# Values estimated by a neural network

Calculations on amorphous 84.9In2O3–11.3SnO2–3.8Al2O3 (mol%) with ML-r2SCAN (remark: a learned potential made the glass) yield a zero-frequency dielectric constant of 16. With ML-HSE06, we obtain for the (10-2) face of monoclinic Nd4Al2O9 (from the bulk band edges) (remark: 4f levels left out) an ionization potential (IP) of 6.5 eV. Calculations on amorphous Se96Sc4 oxide with ML-r2SCAN (remark: a learned potential made the glass) yield a formation energy per atom (ΔEf) of -1.5 eV per atom. With ML-r2SCAN, we obtain for BaCuInS3 in C2/c, No. 15 a shear modulus of 24 GPa.